Machine-learning estimates for materials that may not exist (not first-principles results):

According to ML-DFT (r2SCAN), the titanium tantalum nitride Ti3Ta3N7 in P1 has a calculated density of 9.6 g/cm3. According to ML-DFT (r2SCAN), La12Zr3BSb4O12 in R-3 has a basal-plane hole effective mass of 2.49 m₀.